# ML estimates for real and hypothetical materials (not calculations)

Within ML-r²SCAN, BaMg$_{10}$Al$_{2}$ intermetallic [Fmmm] is found to have a shear modulus of 28.3 GPa.